SrAl2Si3O4N4 (Cmc2_1, #36) by ML-hybrid DFT (HSE06) → high-frequency dielectric constant ε_∞ 3.13